Estimates, from a fitted model

Table. ML-estimated C12 [GPa].
caesium selenide (Cs$_{2}$Se) = 8.4
Cr3Sb7 = 39.3
RbCdI3 = 11.3
Gd$_{2}$Ni = 39.6
Co$_{2}$LuB$_{2}$C [I4/mmm] = 156
BS14 = 6.9
Cu1.4Pd0.6 = 135
TmAl8Mo4 = 94